KAsP$_2$O$_7$ (space group P2$_1$/c), N atom occupying an O lattice site, defect formation energy minimized over growth conditions; ML-r2SCAN with HSE06 band edges (remark: further charges may be stable); formation energy with Fermi level in mid gap: 1.95 eV
C$_{10}$H$_{12}$N$_2$O$_7$ (space group P1), vacancy on the O sublattice, defect formation energy minimized over growth conditions; ML-r2SCAN with HSE06 band edges (remark: further charges may be stable); formation energy with Fermi level in mid gap: 0.90 eV